Predictions of a model fitted to DFT for real and hypothetical materials (not calculations)

[ML-r2SCAN with HSE06 band edges] LaPd5 on In2AsP(001) (remark: this method failed a lab check): electron barrier = -0.10 eV
[ML-r2SCAN with HSE06 band edges] Ti3Ga/AlGaAs2(110) metal-semiconductor junction (remark: this method failed a lab check): electron barrier = 0.66 eV
[ML-r2SCAN with HSE06 band edges] Er/AlN(000-1) metal-semiconductor junction (remark: this method failed a lab check; 4f levels left out): electron barrier = 1.90 eV
[ML-r2SCAN with HSE06 band edges] V3Pt/CdTe(001) metal-semiconductor junction (remark: this method failed a lab check): electron barrier = 0.55 eV
[ML-r2SCAN with HSE06 band edges] Yb3Si5 on GaN(0001) (remark: this method failed a lab check): electron barrier = 0.91 eV
[ML-r2SCAN with HSE06 band edges] VPd3/AlN(000-1) metal-semiconductor junction (remark: this method failed a lab check): electron barrier = 2.80 eV
[ML-r2SCAN with HSE06 band edges] Nb3Ir/AlGaSb2(001) metal-semiconductor junction (remark: this method failed a lab check): electron barrier = 0.54 eV
[ML-r2SCAN with HSE06 band edges] ScRu/diamond(110) metal-semiconductor junction (remark: this method failed a lab check): electron barrier = 4.34 eV
[ML-r2SCAN with HSE06 band edges] Nb3Au on AlP(001) (remark: this method failed a lab check): electron barrier = 0.57 eV
[ML-r2SCAN with HSE06 band edges] V3Sn on 3C-SiC(001) (remark: this method failed a lab check): electron barrier = 0.29 eV
[ML-r2SCAN with HSE06 band edges] CaSi2/6H-SiC(0001) metal-semiconductor junction (remark: this method failed a lab check): electron barrier = 0.81 eV
[ML-r2SCAN with HSE06 band edges] IrGa/In2AsP(001) metal-semiconductor junction (remark: this method failed a lab check): electron barrier = -0.03 eV
[ML-r2SCAN with HSE06 band edges] BeCu/4H-SiC(000-1) metal-semiconductor junction (remark: this method failed a lab check): electron barrier = 2.00 eV
[ML-r2SCAN with HSE06 band edges] ErPt3 on 6H-SiC(0001) (remark: this method failed a lab check; 4f levels left out): electron barrier = 1.33 eV
[ML-r2SCAN with HSE06 band edges] ScGa/ZnO(0001) metal-semiconductor junction (remark: this method failed a lab check): electron barrier = -0.64 eV
[ML-r2SCAN with HSE06 band edges] Mo3P on F-terminated diamond(001) (remark: this method failed a lab check): electron barrier = 1.09 eV
[ML-r2SCAN with HSE06 band edges] LaPt2/SiGe(110) metal-semiconductor junction (remark: this method failed a lab check): electron barrier = 0.73 eV
[ML-r2SCAN with HSE06 band edges] K on Ge(110) (remark: this method failed a lab check): electron barrier = 0.70 eV
[ML-r2SCAN with HSE06 band edges] YIn/H-terminated diamond(100) metal-semiconductor junction (remark: this method failed a lab check): electron barrier = 3.76 eV
[ML-r2SCAN with HSE06 band edges] ZrIr3/InGaAs2(110) metal-semiconductor junction (remark: this method failed a lab check): electron barrier = -0.11 eV
[ML-r2SCAN with HSE06 band edges] NbC/CdTe(001) metal-semiconductor junction (remark: this method failed a lab check): electron barrier = 0.30 eV
[ML-r2SCAN with HSE06 band edges] YCu2/In2AsP(110) metal-semiconductor junction (remark: this method failed a lab check): electron barrier = -0.23 eV
[ML-r2SCAN with HSE06 band edges] Mo2N on InAs(001) (remark: this method failed a lab check): electron barrier = -0.43 eV
[ML-r2SCAN with HSE06 band edges] CaAl2/AlGaN2(000-1) metal-semiconductor junction (remark: this method failed a lab check): electron barrier = 1.36 eV